Surrogate-model predictions

[ML-estimated HSE06] monoclinic HfO2, substitutional Re on the Hf site next to an extra Li atom between lattice sites: binding energy with the Fermi level at the host's own trapped hole's level = -0.37 eV
[ML-estimated HSE06] baddeleyite (ZrO2), N occupying one O site paired with Si occupying one O site at nearest-neighbour distance: Fermi-level-dependent binding energy at mid-gap = 2.61 eV
[ML-predicted HSE06] wurtzite GaN, vacancy-assisted Cu on Ga sites (with V_Ga) in the -4 charge state: rate-limiting migration barrier = 2.13 eV
[ML-predicted HSE06] InGaZnO4 (P2/m), missing oxygen atom beside scandium at a zinc site, an ordered alloy: pair binding energy at total charge +3 = -0.82 eV